A fitted model's guesses.

crystal & symmetry & functional & remark & result \\
\hline
β-AlGa$_{0.5}$In$_{0.5}$O$_{3}$/β-Al$_{0.75}$In$_{0.5}$Ga$_{0.75}$O$_{3}$ on a (010) β-Ga$_{2}$O$_{3}$ substrate & - & an ML model of a dielectric-dependent hybrid+SOC & this method failed a lab check & valence band discontinuity ΔE$_{v}$ (positive if higher in β-AlIn$_{0.5}$Ga$_{0.5}$O$_{3}$) -0.09 eV \\
R-3m Sb(0001) on I4/mmm K2HgO2(110), fit 2 & - & ML-r2SCAN+rVV10 & this method failed a lab check & work of separation 0.27 J/m2 \\
Nb$_{2}$FeNi & I4/mmm, No. 139 & ML-DFT-r2SCAN & - & formation energy from the elements -0.01 eV/atom \\
YIn on a Ge(111) substrate & - & ML-DFT-r2SCAN & - & specific interface energy γ$_{i}$ -0.44 J/m2 \\